Sc5Mg3 (space group #193), (10-12) face; ML-r2SCAN; work function: 3.47 eV
vanadium ditelluride contact to 1L molybdenum diselenide; ML-r²SCAN+rVV10 with HSE06 band edges (remark: this method failed a lab check); electron injection barrier: 1.03 eV